Surrogate-model predictions

## CdZnTe$_2$(100) [P-4m2] [zincblende (110)] on top of La$_2$O$_2$Te(103) [I4/mmm]
ML-predicted r2SCAN+rVV10 results
work of separation: 0.59 J/m²

## YbHg(110) [Pm-3m] on top of TiNiSn(110) [F-43m]
ML-predicted r2SCAN+rVV10 results
remark: this method failed a lab check: work of separation
work of separation: 2.42 J/m²

## I4/mmm ZrH2(112) on P63/mmc Mg(10-10)
ML-predicted r2SCAN+rVV10 results
work of separation: 1.71 J/m²

## HfGe$_2$(021) [Cmcm] on top of Si$_3$Ge(210) [P-4m2] [diamond structure (310)]
ML-predicted r2SCAN+rVV10 results
remark: this method failed a lab check: work of separation
work of separation: 1.81 J/m²

## ZrTe$_3$(001) [P2$_1$/m] on top of CoPt(001) [P4/mmm]
ML-predicted r2SCAN+rVV10 results
work of separation: 1.86 J/m²

## rhenium trioxide-structured ReO$_3$(110) covered by TiAl(101)
ML-predicted r2SCAN+rVV10 results
remark: this method has passed no lab check, and failed one on pairs that react
work of separation: 2.76 J/m²

## Ti-terminated Mn5Si3-structured Ti$_5$Si$_3$(0001) covered by Pt(001)
ML-predicted r2SCAN+rVV10 results
remark: this method has passed no lab check, and failed one on pairs that react
work of separation: 5.86 J/m²

## Fm-3m LaBi(100) on I41md NbP(103)
ML-predicted r2SCAN+rVV10 results
work of separation: 1.28 J/m²